ML estimates for real and hypothetical materials

Calculations on Ag3In2ScTe5Se (P2_1) (calculated at 300 K) with ML-r2SCAN yield a heat capacity weighted anharmonic linewidth percent of frequency of 6.4. With ML-r2SCAN, we obtain for Sr10Se19 (P42/n) an estimated gap slope with log volume of 0.9 eV. With ML-r2SCAN, we obtain for CaFe2O4-type Gd2BaO4 a hydrostatic bulk modulus of 112 GPa. With ML-r²SCAN+SOC, we obtain for AgAsF4 (I4_1md) a conduction spin splitting of 9 meV. Calculations on Ga2GdO4 (P-3m1) with ML-r2SCAN yield a net moment of 0.00 μB per atom. With ML-r2SCAN, we obtain for LaSO5H (P2_1/c) an elastic constant (C11) of 127 GPa. With ML-DD-RSH-CAM, we obtain for antimony incorporated on the oxygen sublattice in Au2S3O10 (Cmc2_1) (remark: further charges may be stable) a transition level below conduction band (+1/0) of 1.9 eV. Calculations on RhNi5Ti6Hf4 (R-3m) with ML-r2SCAN yield an elastic constant (C13) of 107 GPa.